Estimates, from a fitted model

Columns: ML-estimated θ_D [K]; ML-estimated energy of formation [eV/atom]
HfZrTiVP is 330, -0.79
CCo6Yb6 is 200, -0.23
V2BiO2 is 280, -1.65
tetragonal Mg2CrPd5B2 (P4/mbm) is 310, -0.42
Ir(MoO4)2 is 290, -1.57
CoHf6O2 is 300, -1.40
Co0.7Ni0.3 is 460, -0.03
SrLa2 is 150, -0.01
BaCu2P2 is 310, -0.66
Y7Cd3 is 230, -0.26
Zr3As12Ir5Pd16 is 240, -0.58
MnBiPS5 is 220, -0.52
CaAl8.73Sn0.27Ni is 410, -0.25
AlIr0.7Pd0.3 is 390, -0.95
Zr4Co4Si7 is 550, -0.83
Ce5AgSn3 is 180, -0.72